Estimated by a model fitted to DFT

MoGe2 (100) grown on Zr3GeO8 (001) by ML-r2SCAN+rVV10 (remark: this method failed a lab check: work of separation) => work of separation 0.99 J/m²
CrSb (0001) grown on La4Ti3O12 (01-12) by ML-r2SCAN+rVV10 (remark: this method failed a lab check: work of separation) => work of separation 1.79 J/m²